At the ML model of a learned potential level, amorphous Ga0.08Ge0.17Si0.1Te0.65 shows a density of 4.97 g/cm³.

At the ML model of a learned potential level, amorphous magnesium lanthanum scandium oxynitride (La/(Mg+La+Sc) = 0.17, Sc/(Mg+La+Sc) = 0.1, N/(N+O) = 0.09) shows a density of 3.84 g/cm³.

According to an ML model of a learned potential, amorphous silicon strontium aluminum oxynitride (Sr/(Si+Sr+Al) = 0.13, Al/(Si+Sr+Al) = 0.11, N/(N+O) = 0.1) has a density of 2.68 g/cm³.

At the ML model of a learned potential level, amorphous gallium oxynitride (N/(N+O) = 0.2) shows a density of 4.37 g/cm³.

At the ML model of a learned potential level, amorphous Sb88La12 oxide shows a density of 4.65 g/cm³.

At the ML model of a learned potential level, amorphous As0.3Sb0.15Se0.55 shows a density of 4.59 g/cm³.

At the ML model of a learned potential level, amorphous lanthanum silicon tantalum oxynitride (Si/(La+Si+Ta) = 0.31, Ta/(La+Si+Ta) = 0.09, N/(N+O) = 0.4) shows a density of 5.67 g/cm³.

According to an ML model of a learned potential, amorphous Ga17Sb13Ge15S55 has a density of 3.69 g/cm³.

At the ML model of a learned potential level, amorphous Si56Ta44 oxynitride with 40% N shows a density of 5.09 g/cm³.

At the ML model of a learned potential level, amorphous silicon aluminum oxynitride (Al/(Si+Al) = 0.19, N/(N+O) = 0.07) shows a density of 2.34 g/cm³.

According to an ML model of a learned potential, amorphous Ga0.12Ge0.13Sb0.34Te0.41 has a density of 5.72 g/cm³.

At the ML model of a learned potential level, amorphous Ge0.04As0.44S0.52 shows a density of 3.13 g/cm³.

According to an ML model of a learned potential, amorphous gallium aluminum oxynitride (Al/(Ga+Al) = 0.11, N/(N+O) = 0.09) has a density of 4.18 g/cm³.

According to an ML model of a learned potential, amorphous Ta0.53Ti0.38Si0.09O2.265 has a density of 5.41 g/cm³.

According to an ML model of a learned potential, amorphous Ga0.09Ge0.34Si0.15Te0.36S0.06 has a density of 4.69 g/cm³.

At the ML model of a learned potential level, amorphous Si0.41As0.09Se0.5 shows a density of 3.26 g/cm³.